Rough figures, taken from calculations and perturbed at random.

The entry for Pna21 MgGeN2(010) on Pmc21 InGaN2(010) [wurtzite (10-10)] records the approximate r2SCAN+rVV10 with HSE06 band edges CBO (film − the substrate) as about 3.07 eV.
The CBO (film − the substrate) for the BP(110)/PbS(100) interface, according to approximate r2SCAN+rVV10 with HSE06 band edges, is 1.1 eV.
According to approximate r2SCAN+rVV10 with HSE06 band edges, the CBO (film − the substrate) for the Cu$_{2}$WS$_{4}$(001)/Ge(100) interface equals 1.01 eV.
We report the approximate r2SCAN+rVV10 with HSE06 band edges CBO (film − the substrate) for the t-ZrO$_{2}$(100)/Bi$_{2}$Se$_{3}$O$_{10}$(100) interface as 1.7 eV.
Estimated CBO (film − the substrate) for the MgAl$_{2}$O$_{4}$(100)/Pb$_{2}$ZrTiO$_{6}$(110) [perovskite (100)] interface (approximate r2SCAN+rVV10 with HSE06 band edges): about 1.4 eV.
In this work, the CBO (film − the substrate) for the AlGa$_{3}$N$_{4}$(010) [wurtzite (11-20)]/Cu$_{3}$VS$_{4}$(100) interface at the approximate r2SCAN+rVV10 with HSE06 band edges level is about 1.58 eV.
[approximate r2SCAN+rVV10 with HSE06 band edges] The CBO (film − the substrate) for Fm-3m MgO(100) on C2/m CuNbO3(110) is about 3.0 eV.
The entry for the Ca$_{2}$ZnN$_{2}$(001)/InN(10$\bar{1}$0) interface records the approximate r2SCAN+rVV10 with HSE06 band edges CBO (film − the substrate) as 1.80 eV.
For the Bi$_{2}$Te$_{2}$S(0001)/CsS(101) interface, we find the approximate r2SCAN+rVV10 with HSE06 band edges CBO (film − the substrate) to be about -2.70 eV.
For the CBO (film − the substrate) for the ThOTe(001)/BaSnO$_{3}$(100) interface, the approximate r2SCAN+rVV10 with HSE06 band edges value is about -1.3 eV.
For the ZrSe$_{2}$(0001)/Bi$_{2}$O$_{2}$S(110) interface, the CBO (film − the substrate) expected from approximate r2SCAN+rVV10 with HSE06 band edges is -0.4 eV.
